Estimates from a network trained on simulations for possibly hypothetical materials (not simulated directly):

Calculations on NaCO2F (P31m) with ML-r2SCAN shifted to the HSE06 gap yield a direct optical absorption onset E_onset at 10 μm⁻¹ of 9.0 eV.
With ML-r2SCAN meta-GGA, we obtain for Sc3Zn8 (Immm) a D(EF) of 0.51 per eV per atom.